{"compound": "monoclinic magnesium neodymium iridium oxide (MgNd2IrO6)", "space_group": "P21/c", "method": "ML-r²SCAN and HSE06", "ionic permittivity": 11.6}